Estimated by a model fitted to DFT

We ran estimated hybrid DFT (HSE06) on the magnesium–silicon complex (Mg_Si–Si_C) in 4H-silicon carbide [#186] (remark: shallow levels aren't counted) and found that its (2+/0) charge transition level above the VBM is 0.92 eV.
When the fluorine–manganese complex (F_i–Mn_i) in baddeleyite (zirconia) is calculated with ML-estimated hybrid DFT (HSE06) (remark: shallow levels aren't counted), the (0/-) charge transition level below the CBM is 1.45 eV.